Machine-learning estimates for possibly hypothetical materials (not calculations).

With ML-r²SCAN+rVV10, we obtain for K<sub>6</sub>Mg<sub>30</sub>Bi<sub>6</sub>Te<sub>23</sub>Se (P-43m, No. 215) a F<sub>vib</sub>(298 K) of -40 meV atom⁻¹. With ML-r²SCAN+rVV10, we obtain for Li<sub>5</sub>HfMg<sub>2</sub>AgS<sub>7</sub> (Pnma, No. 62) a F<sub>vib</sub>(298 K) of 4 meV atom⁻¹.